| Crystal | Symmetry | Case | Functional | Diffusion barrier [eV] |
|---|---|---|---|---|
| CdTe | F-43m | Cd migration by the interstitial mechanism, charge: 2, path: the easiest | ML-r2SCAN on a learned potential's paths | 0.5 |
| Ba3SmRhO6 | P4/mbm | O migration by the vacancy mechanism, charge: -2, path: the easiest | ML-HSE06 on a learned potential's paths | 0.8 |
| tetragonal Co2MnGe (cobalt manganese germanide) | P4/mmm | cobalt interstitial migration, path: the easiest | ML-r2SCAN on a learned potential's paths | 0.5 |
| orthorhombic magnesium metasilicate | Fmmm | migration of the silicon vacancy, ion charge: 2, path: the easiest | ML-HSE06 on a learned potential's paths | 1.7 |
| tetragonal Cd2OS | I-42d | cadmium interstitial migration, ion charge: 2, path: the easiest | ML-r2SCAN on a learned potential's paths | 0.3 |
| BaP2Se6 | Pbam | Se migration by the vacancy mechanism, charge: -2, path: the easiest | ML-HSE06 on a learned potential's paths | 0.7 |
| cubic intermetallic Fe2MnSn | F-43m | manganese interstitial migration, path: the easiest | ML-r2SCAN on a learned potential's paths | 0.4 |
| orthorhombic aluminium niobate | Pbcn | migration of the aluminum vacancy, ion charge: 3, path: the easiest | ML-r2SCAN on a learned potential's paths | 1.8 |
| cubic intermetallic ReRu3 | Pm-3m | migration of the ruthenium vacancy, path: the easiest | ML-r2SCAN on a learned potential's paths | 2.1 |
| orthorhombic lanthanum scandate | Pnma | migration of the lanthanum vacancy, ion charge: 3, path: the easiest | ML-r2SCAN on a learned potential's paths | 3.5 |
| trigonal Y6NiSi2S14 | P3 | migration of the nickel vacancy, ion charge: 1, path: the easiest | ML-HSE06 on a learned potential's paths | 1.3 |
| monoclinic Sc3AgN (scandium silver nitride) | C2/c | migration of the silver vacancy, path: the easiest | ML-r2SCAN on a learned potential's paths | 1.3 |
| tetragonal intermetallic Ta3Rh2 | P4/mbm | migration of the tantalum vacancy, path: the easiest | ML-r2SCAN on a learned potential's paths | 1.5 |
| monoclinic calcium metatantalate | C2/m | migration of the calcium vacancy, ion charge: 2, path: the easiest | ML-HSE06 on a learned potential's paths | 1.6 |
| orthorhombic Ba2TaAs3 (barium tantalum arsenide) | Cmcm | migration of the arsenic vacancy, ion charge: -3, path: the easiest | ML-r2SCAN+rVV10 on a learned potential's paths | 1.0 |
| cubic rubidium zinc fluoride | Pm-3m | fluorine interstitial migration, ion charge: -1, path: the easiest | ML-r2SCAN on a learned potential's paths | 0.0 |
| monoclinic Ca4Mg(CN2)4F2 | Pc | migration of the fluorine vacancy, ion charge: -1, path: the easiest | ML-HSE06 on a learned potential's paths | 1.6 |
| orthorhombic Ag2NiAlF7 (silver nickel aluminum fluoride) | Imm2 | migration of the silver vacancy, ion charge: 1, path: the easiest | ML-r2SCAN+U on a learned potential's paths | 0.2 |
| orthorhombic Lu3ScIn3BiO12 | Pnma | migration of the oxygen vacancy, ion charge: -2, path: the easiest | ML-r2SCAN on a learned potential's paths | 0.6 |
| Ba2CdS3 | Pnma | Cd migration by the vacancy mechanism, charge: 2, path: the easiest | ML-HSE06 on a learned potential's paths | 1.6 |
| AgPdF6 | Cc | F migration by the interstitial mechanism, charge: -1, path: the easiest | ML-r2SCAN on a learned potential's paths | 0.4 |
| hexagonal SrPt2B (strontium platinum boride) | P6222 | migration of the platinum vacancy, path: the easiest | ML-r2SCAN on a learned potential's paths | 1.6 |
| Zn3MgSe4 | I-42m | Se migration by the interstitial mechanism, path: the easiest | ML-HSE06 on a learned potential's paths | 0.3 |
| triclinic Cu2Ru2O5 (copper ruthenium oxide) | P1 | oxygen interstitial migration, path: the easiest | ML-r2SCAN on a learned potential's paths | 0.7 |
| orthorhombic CsTaZn2Cu8P22 | Cmc21 | copper interstitial migration, ion charge: 1, path: the easiest | ML-r2SCAN on a learned potential's paths | 0.6 |
| monoclinic Ti2Mo2Te3 (titanium molybdenum telluride) | C2/m | migration of the tellurium vacancy, path: the easiest | ML-r2SCAN on a learned potential's paths | 1.5 |
| monoclinic Mg16Ti7SnO32 (magnesium titanium tin oxide) | C2 | migration of the tin vacancy, ion charge: 2, path: the easiest | ML-HSE06 on a learned potential's paths | 2.3 |
| rhombohedral samaria | R-3c | samarium interstitial migration, ion charge: 2, path: the easiest | ML-HSE06 on a learned potential's paths | 1.7 |
| monoclinic TlFeO(CO3) | P2/c | migration of the iron vacancy, ion charge: 2, path: the easiest | ML-HSE06 on a learned potential's paths | 1.3 |
| monoclinic BiScS3 (bismuth scandium sulfide) | C2/c | migration of the sulfur vacancy, ion charge: -2, path: the easiest | ML-HSE06 on a learned potential's paths | 0.8 |
| InGaSb2 | P-4m2 | Ga migration by the interstitial mechanism, charge: 3, path: the easiest | ML-r2SCAN+rVV10 on a learned potential's paths | 0.8 |
| monoclinic FrCo3O6 (francium cobalt oxide) | C2/m | cobalt interstitial migration, ion charge: 1, path: the easiest | ML-r2SCAN on a learned potential's paths | 1.2 |